crystal & theory & remark & Schottky barrier Φ_n [eV] \\
\hline
SiGe(110) covered by Y3Si5 & ML-r²SCAN with HSE06 band edges & this method failed a lab check & 0.67 \\
GaAs(100) covered by ZrRh3 & ML-r²SCAN with HSE06 band edges & this method failed a lab check & 0.57 \\
H-terminated diamond(110) covered by PtGe2 & ML-r²SCAN with HSE06 band edges & this method failed a lab check & 4.91 \\
diamond(111) covered by LaPt5 & ML-r²SCAN with HSE06 band edges & this method failed a lab check & 4.15 \\
AlAs(001) covered by TiC & ML-r²SCAN with HSE06 band edges & this method failed a lab check & 0.59 \\
F-terminated diamond(100) covered by Ga & ML-r²SCAN with HSE06 band edges & this method failed a lab check & 1.34 \\
In2AsP(110) covered by YB2 & ML-r²SCAN with HSE06 band edges & this method failed a lab check & -0.11 \\
ZrAl3 on BAs(001) & ML-r²SCAN with HSE06 band edges & this method failed a lab check & 1.14 \\
RhTe on Si(110) & ML-r²SCAN with HSE06 band edges & this method failed a lab check & 0.56 \\
CdZnTe2(110) covered by PtIn2 & ML-r²SCAN with HSE06 band edges & this method failed a lab check & 0.66 \\
ZnO(000-1) covered by ZrGa2 & ML-r²SCAN with HSE06 band edges & this method failed a lab check & 0.14 \\
Si(100) covered by PdSn, with B segregation & ML-r²SCAN with HSE06 band edges & this method failed a lab check & 0.73 \\
TiNiGa on AlGaSb2(001) & ML-r²SCAN with HSE06 band edges & this method failed a lab check & 0.48 \\
BeTe(001) covered by CoAs & ML-r²SCAN with HSE06 band edges & this method failed a lab check & 1.94 \\
F-terminated diamond(100) covered by Nb3Au2 & ML-r²SCAN with HSE06 band edges & this method failed a lab check & 0.75 \\
Ga2AsP(110) covered by NbS & ML-r²SCAN with HSE06 band edges & this method failed a lab check & 1.05 \\